Machine-learning estimates for real and hypothetical materials (not simulated directly):

compound	symmetry	theory	predicted band gap [eV]
RaHfS3	P63/mmc	ML-HSE	0.97
LaZr9O20	P1	ML-HSE	2.05
Ag2CdSiTe3Se	P1	ML-HSE	1.46
ordered CdTe0.25Se0.75	R3m	an ML model of an optimally tuned hybrid with spin-orbit coupling	1.10
Y3CoNiSnInSb2	Pm	ML-HSE	0.00
Ba3Sr2In3Cu3Ag4Se13	Cmcm	ML-GW (G0W0@r²SCAN)	1.15
Ba4La11Se19	Fdd2	ML-HSE	0.00
Al2WO6	P-31m	ML-HSE	3.81
ordered La2RhGa0.5Al0.5O6	R32	ML-HSE	3.27
SrLa2TiAl2O9	P4/nmm	ML-HSE	4.24
LiMgInSe3	C2221	ML-G0W0 with spin-orbit coupling	3.38
TlCuSe2	I-42d	ML-HSE	0.00
Cs2TlF5	I4mm	ML-HSE	4.88
Mg6Al4Sn5Bi13Sb3	I-43m	ML-HSE	0.69
RbCO2Br4	C2/c	ML-HSE	1.89
SrMgF4	P2/m	ML-HSE	8.79
RhCr(LaO3)2	R-3	ML-HSE	2.95
BaPd6O8	Fm-3m	ML-HSE	0.10
Y3ScSe6	Ia-3	ML-DD-RSH-CAM with spin-orbit coupling	2.65
Ni5AgIO12	C2/m	ML-HSE	0.47
ordered GeTe0.4SeS0.6	P42/nmc	ML-DD-r²SCANH with spin-orbit coupling	1.91
SrZnRh4O8	P63/mcm	ML-HSE	3.07
Cs6ZnCd4Se9S2	P-4m2	ML-HSE	1.83
ScTi2O5	Cc	ML-HSE	1.51
NaBeAsS2O2	P2	ML-HSE	3.61
Zr5Ni7Pd7O10	P4/mmm	ML-HSE	0.00
KMgInCl6	P-31c	ML-HSE	5.41
C10H4F2I2N2	C2/c	ML-HSE	3.74
Cu4Ti3O8	R32	ML-HSE	2.45
LaSn2Te4	Cmc21	ML-HSE	0.00
LiInGa4Se8	P-42m	ML-HSE	1.90
Y3InGa2B6O18	P1	ML-HSE	5.92